Machine-learning estimates, not calculations

formula  space group  system  method  remark  result
wurtzite gallium mononitride  P6_3mc  La_Ga–Ga_i center  ML-predicted DFT-HSE06  shallow levels aren't counted  trap level E_t − E_v (−/+) 3.17 eV
ZrSiO4  I41/amd  Ca on Zr's site next to interstitial C  ML-predicted DFT-HSE06  -  pairing energy ((Ca_Zr-C_i)••• from Ca_Zr′ + C_i••••, positive = bound) 2.73 eV
zinc-blende GaAs  F-43m  interstitial Cu next to interstitial Li  ML-DFT-HSE06  -  pairing energy ((Cu_i-Li_i)•• from Cu_i• + Li_i•, positive = bound) -0.14 eV
diamond cubic elemental silicon  -  single vacancy neighboring an interstitial vanadium atom  ML-estimated DFT-HSE06  shallow levels aren't counted  trap level E_t − E_v (0/+) 0.35 eV